According to ML-r2SCAN meta-GGA, rhombohedral As₆IrTi₃ (R-3, no. 148) has a slope of ln(magnetic moment) vs. ln(volume) of 5.45.
At the ML-r2SCAN+rVV10 level, Eu2Tl2Ag3SbSe8 (R-3m) shows a slope of ln(magnetic moment) vs. ln(volume) of 0.07.
At the ML-r2SCAN meta-GGA level, tetragonal MoRhTi₂ (P4/mmm, no. 123) shows a slope of ln(magnetic moment) vs. ln(volume) of 7.97.
According to ML-r2SCAN meta-GGA, orthorhombic FeRh₆Y₅ (Immm, no. 71) has a slope of ln(magnetic moment) vs. ln(volume) of 0.41.
At the ML-r2SCAN meta-GGA level, orthorhombic Au₃FeIrPd₃V (Cmm2, no. 35) shows a slope of ln(magnetic moment) vs. ln(volume) of 0.53.
According to ML-r2SCAN+U, monoclinic BaCa₂F₈V (P2/m, no. 10) has a slope of ln(magnetic moment) vs. ln(volume) of -0.02.
At the ML-r2SCAN meta-GGA level, tetragonal CoMg₄ (I4/mmm, no. 139) shows a slope of ln(magnetic moment) vs. ln(volume) of 0.76.
At the ML-r2SCAN meta-GGA level, triclinic Nb₉Ni₂Pd₆Pt₃ (P-1, no. 2) shows a slope of ln(magnetic moment) vs. ln(volume) of 6.10.
At the ML-r2SCAN meta-GGA level, tetragonal BaCoSi₅ (P4/mmm, no. 123) shows a slope of ln(magnetic moment) vs. ln(volume) of 4.18.
At the ML-r2SCAN meta-GGA level, CrFe3Ni4Pt8 (Aem2) shows a slope of ln(magnetic moment) vs. ln(volume) of 0.55.
At the ML-r2SCAN meta-GGA level, CaCo2Si (I-4m2) shows a slope of ln(magnetic moment) vs. ln(volume) of 0.93.
According to ML-r2SCAN+U, monoclinic Cu₂O₅W (C2/c, no. 15) has a slope of ln(magnetic moment) vs. ln(volume) of 0.11.
At the ML-r2SCAN+U level, orthorhombic AgCo₂CuF₈ (Cmmm, no. 65) shows a slope of ln(magnetic moment) vs. ln(volume) of 0.10.
At the ML-r2SCAN meta-GGA level, tetragonal Cu₈Ga (I4/mmm, no. 139) shows a slope of ln(magnetic moment) vs. ln(volume) of 1.48.
At the ML-r2SCAN meta-GGA level, Ta8Nb6Ni27Mo6 (Pmc21) shows a slope of ln(magnetic moment) vs. ln(volume) of 5.93.
According to ML-r2SCAN meta-GGA, orthorhombic Cu₂FeRh₆ (Fmmm, no. 69) has a slope of ln(magnetic moment) vs. ln(volume) of 0.93.
According to ML-r2SCAN meta-GGA, triclinic Al₂Co₃In₁₅Zn (P1, no. 1) has a slope of ln(magnetic moment) vs. ln(volume) of 5.85.
According to ML-r2SCAN meta-GGA, monoclinic Fe₃Mn₄Ni₈Sc (P2₁/m, no. 11) has a slope of ln(magnetic moment) vs. ln(volume) of 0.57.
At the ML-r2SCAN+U level, CoV2Te2O10 (P-1) shows a slope of ln(magnetic moment) vs. ln(volume) of 0.05.
At the ML-r2SCAN+U level, LaYLu2Cr4O12 (P21212) shows a slope of ln(magnetic moment) vs. ln(volume) of 0.24.
According to ML-r2SCAN meta-GGA, orthorhombic MnNi₄Zn (Cmmm, no. 65) has a slope of ln(magnetic moment) vs. ln(volume) of 0.66.
According to ML-r2SCAN+U, monoclinic CrNbO₆Y (P2₁/m, no. 11) has a slope of ln(magnetic moment) vs. ln(volume) of 0.49.
At the ML-r2SCAN+rVV10 level, orthorhombic BaCaMnO₃ (Cmcm, no. 63) shows a slope of ln(magnetic moment) vs. ln(volume) of 0.12.
According to ML-r2SCAN meta-GGA, orthorhombic Ru₅Y₃ (Cmmm, no. 65) has a slope of ln(magnetic moment) vs. ln(volume) of 5.22.
According to ML-r2SCAN meta-GGA, tetragonal Co₂GaMo₂SiZr₂ (I-4m2, no. 119) has a slope of ln(magnetic moment) vs. ln(volume) of 4.48.
According to ML-r2SCAN meta-GGA, GdNiGe2 (Cmcm) has a slope of ln(magnetic moment) vs. ln(volume) of 0.04.
At the ML-r2SCAN meta-GGA level, orthorhombic Ba₂O₆Ru (Cmcm, no. 63) shows a slope of ln(magnetic moment) vs. ln(volume) of 0.29.
According to ML-r2SCAN meta-GGA, monoclinic HgMn₂Rh₄Ta₂Th₂ (C2/c, no. 15) has a slope of ln(magnetic moment) vs. ln(volume) of 0.85.
At the ML-r2SCAN meta-GGA level, hexagonal B₇Mg₄Ni₅ (P-62m, no. 189) shows a slope of ln(magnetic moment) vs. ln(volume) of 2.82.
According to ML-r2SCAN meta-GGA, tetragonal CaGe₂MnRh (I-4m2, no. 119) has a slope of ln(magnetic moment) vs. ln(volume) of 0.67.
At the ML-r2SCAN+rVV10 level, hexagonal NiP₂Sc₆ (P-62m, no. 189) shows a slope of ln(magnetic moment) vs. ln(volume) of 0.28.
At the ML-r2SCAN meta-GGA level, Mg3CuPd3Pt4N (R3m) shows a slope of ln(magnetic moment) vs. ln(volume) of 3.32.